# Output of a DFT surrogate for possibly hypothetical materials (not calculations)

compound  symmetry  functional  ∂E$_{g}$/∂p [meV/GPa]
monoclinic O$_{7}$Sr$_{2}$V$_{2}$  #12  ML-r²SCAN  21
Ba2SrSeO6  C2/m  ML-r²SCAN  65
triclinic Cd$_{2}$O$_{14}$Pa$_{3}$Y$_{3}$  #2  ML-r²SCAN  3
triclinic F$_{8}$GeSnZn$_{2}$  #2  ML-r²SCAN+U+rVV10  -47